Surrogate-model predictions

ML-predicted HSE06 run on monoclinic HfO2, Ag-on-Hf substitution as a nearest neighbour of Mg substituting for Hf (remark: shallow levels aren't counted) finished: thermodynamic -3/-4 level above the valence band = 2.39 eV